Machine-learning estimates, not calculations

Task: estimate the estimated r2SCAN+rVV10 result for Ti2C (110)/Te (10-10) (remark: this method failed a lab check: work of separation).
Answer: ideal work of separation (W_sep) 3.74 J m⁻²